Magnesium hopping between interstitial positions in Mg2CdS3 (space group Fdd2) (ion charge: 2, path: the easiest) was studied in ML-HSE06 on a learned potential's paths, where its diffusion barrier equals 0.93 eV.
Within ML-r2SCAN on a learned potential's paths, oxygen vacancy diffusion in Cs4Hf5O12 (space group P-3m1) (ion charge: 2, path: the easiest) is found to have a diffusion barrier of 0.83 eV.
Magnesium hopping between interstitial positions in Hf6Mg4FePt28Rh (space group P1) (path: the easiest) was studied in ML-r2SCAN on a learned potential's paths, where its diffusion barrier equals 1.10 eV.
Selenium vacancy diffusion in Sc8Se9 (space group R-3m) (path: the easiest) was studied in ML-r2SCAN+rVV10 on a learned potential's paths, where its diffusion barrier equals 1.89 eV.
O migration by the interstitial mechanism in ErU2O2S3 (space group I4/mmm) (path: the easiest) was studied in ML-r2SCAN on a learned potential's paths, where its diffusion barrier equals 0.61 eV.
Within ML-r2SCAN+rVV10 on a learned potential's paths, indium vacancy diffusion in InNb3O6 (space group P6322) (ion charge: 3, path: the easiest) is found to have a diffusion barrier of 0.66 eV.
Yttrium vacancy diffusion in Y3SnSe4 (space group I-42m) (path: the easiest) was studied in ML-r2SCAN on a learned potential's paths, where its diffusion barrier equals 1.29 eV.
Within ML-HSE06 on a learned potential's paths, Zn migration by the interstitial mechanism in MgZn3Ti4O12 (space group R3) (charge: 2, path: the easiest) is found to have a diffusion barrier of 1.16 eV.
Within ML-r2SCAN on a learned potential's paths, oxygen vacancy diffusion in Ac2Mg2O5 (space group Ima2) (ion charge: -2, path: the easiest) is found to have a diffusion barrier of 0.66 eV.
Oxygen vacancy diffusion in MgVP4O12 (space group C2/c) (ion charge: -2, path: the easiest) was studied in ML-r2SCAN on a learned potential's paths, where its diffusion barrier equals 1.09 eV.
Potassium hopping between interstitial positions in KBaBiHgO6 (space group P-42m) (path: the easiest) was studied in ML-r2SCAN on a learned potential's paths, where its diffusion barrier equals 0.19 eV.
Within ML-r2SCAN on a learned potential's paths, silver hopping between interstitial positions in Ag2MgSiSe4 (space group Pmn21) (ion charge: 1, path: the easiest) is found to have a diffusion barrier of 0.16 eV.
Pa migration by the vacancy mechanism in Cd2AlPaO6 (space group P21/c) (charge: 2, path: the easiest) was studied in ML-HSE06 on a learned potential's paths, where its diffusion barrier equals 3.26 eV.
Germanium vacancy diffusion in Ru4Ni2Ge (space group Fd-3m) (path: the easiest) was studied in ML-r2SCAN on a learned potential's paths, where its diffusion barrier equals 1.48 eV.
Cadmium hopping between interstitial positions in CdGa2Hg2Se8 (space group P21) (ion charge: 2, path: the easiest) was studied in ML-r2SCAN+rVV10 on a learned potential's paths, where its diffusion barrier equals 0.50 eV.
Within ML-r2SCAN on a learned potential's paths, lithium vacancy diffusion in LiInS2 (space group I-42d) (ion charge: 1, path: the easiest) is found to have a diffusion barrier of 0.84 eV.
Lithium hopping between interstitial positions in CsLiAc2S4 (space group Cmcm) (ion charge: 1, path: the easiest) was studied in ML-r2SCAN+rVV10 on a learned potential's paths, where its diffusion barrier equals 0.62 eV.
Within ML-HSE06 on a learned potential's paths, strontium vacancy diffusion in Sr2Ge (space group Fm-3m) (ion charge: 2, path: the easiest) is found to have a diffusion barrier of 0.49 eV.
Sn migration by the vacancy mechanism in ZnInGaSnAs2P2 (space group P-421m) (charge: 2, path: the easiest) was studied in ML-HSE06 on a learned potential's paths, where its diffusion barrier equals 1.83 eV.
Within ML-r2SCAN on a learned potential's paths, Y migration by the vacancy mechanism in YGaO3 (space group P63/mmc) (charge: 3, path: the easiest) is found to have a diffusion barrier of 3.02 eV.
O migration by the vacancy mechanism in Sr2AlSbO6 (space group Fm-3m) (charge: -2, path: the easiest) was studied in ML-HSE06 on a learned potential's paths, where its diffusion barrier equals 0.80 eV.
Within ML-HSE06 on a learned potential's paths, Sr migration by the vacancy mechanism in Sr2SnO4 (space group Pnma) (charge: 2, path: the easiest) is found to have a diffusion barrier of 1.00 eV.
Within ML-r2SCAN on a learned potential's paths, niobium vacancy diffusion in Nb5CdSi2 (space group R32) (path: the easiest) is found to have a diffusion barrier of 1.05 eV.
Calcium hopping between interstitial positions in CaSc2O(BO3)2 (space group R-3c) (ion charge: 2, path: the easiest) was studied in ML-HSE06 on a learned potential's paths, where its diffusion barrier equals 0.70 eV.
Pd migration by the vacancy mechanism in Ge2Pd2Pt16N (space group Pnnm) (path: the easiest) was studied in ML-r2SCAN on a learned potential's paths, where its diffusion barrier equals 1.43 eV.
Strontium vacancy diffusion in B3 SrSe (ion charge: 2, path: the easiest) was studied in ML-r2SCAN+rVV10 on a learned potential's paths, where its diffusion barrier equals 0.65 eV.
Within ML-HSE06 on a learned potential's paths, oxygen vacancy diffusion in Ca4HfO6 (space group R-3c) (ion charge: -2, path: the easiest) is found to have a diffusion barrier of 0.50 eV.
Within ML-HSE06 on a learned potential's paths, O migration by the vacancy mechanism in Ca4Al2Si2O11 (space group R-3c) (charge: -2, path: the easiest) is found to have a diffusion barrier of 0.52 eV.
Within ML-r2SCAN+U on a learned potential's paths, fluorine vacancy diffusion in Bi2MnF8 (space group C2/m) (ion charge: -1, path: the easiest) is found to have a diffusion barrier of 0.09 eV.
Within ML-r2SCAN on a learned potential's paths, aluminum vacancy diffusion in InAuAl (space group Pma2) (path: the easiest) is found to have a diffusion barrier of 1.34 eV.
Sr migration by the vacancy mechanism in SrTi2O4 (space group Cmcm) (charge: 2, path: the easiest) was studied in ML-r2SCAN+U on a learned potential's paths, where its diffusion barrier equals 1.89 eV.
Within ML-r2SCAN on a learned potential's paths, copper vacancy diffusion in Cu7Ag (space group Fm-3m) (path: the easiest) is found to have a diffusion barrier of 0.68 eV.